Approximate values from a learned model for materials that may not exist (not simulated directly).

When Ca2TaPt3Sb3 (Cc, No. 9) is calculated with ML-r²SCAN, the single-crystal elastic constant C13 is 72 GPa.

We ran ML-r²SCAN on Ge4O5N2 (P1, No. 1) and found that its single-crystal elastic constant C13 is 33 GPa.

We ran ML-r²SCAN on Ba4Cu3O (P42/nmc, No. 137) and found that its single-crystal elastic constant C13 is 21 GPa.

We ran ML-r²SCAN on ordered Y3Sr0.75Ca0.25 (P4/mmm, No. 123) and found that its single-crystal elastic constant C13 is 19 GPa.

We ran ML-r²SCAN on CoZn3 (C2/m) and found that its single-crystal elastic constant C13 is 72 GPa.

When Ca11Cu4Si6Pd (P-31m, No. 162) is calculated with ML-r²SCAN, the single-crystal elastic constant C13 is 28 GPa.

When Ba2RhSbO6 (I4, No. 79) is calculated with ML-r²SCAN, the single-crystal elastic constant C13 is 82 GPa.

We ran ML-r²SCAN+rVV10 on TaGeTe2Se2 (C2/m) and found that its single-crystal elastic constant C13 is 14 GPa.

We ran ML-r²SCAN on YbY7O12 (I212121) and found that its single-crystal elastic constant C13 is 109 GPa.

When BaCaBi4 (Pm) is calculated with ML-r²SCAN+rVV10, the single-crystal elastic constant C13 is 22 GPa.

We ran ML-r²SCAN+rVV10 and r²SCAN on HfTaO6 (Pm, No. 6) and found that its single-crystal elastic constant C13 is 67 GPa.

We ran ML-r²SCAN on ordered In0.5Ga4.5Sn (P4/mmm, No. 123) and found that its single-crystal elastic constant C13 is 47 GPa.

When Co26Pd8Pt6Pb (P-31m, No. 162) is calculated with ML-r²SCAN, the single-crystal elastic constant C13 is 118 GPa.

When ordered ZrGe1.5Si0.5 (C2221, No. 20) is calculated with ML-r²SCAN, the single-crystal elastic constant C13 is 58 GPa.

When C9H10NO12Y (P-1, No. 2) is calculated with ML-r²SCAN+rVV10, the single-crystal elastic constant C13 is 21 GPa.

We ran ML-r²SCAN on BaAs2Ge2 (Cmcm, No. 63) and found that its single-crystal elastic constant C13 is 27 GPa.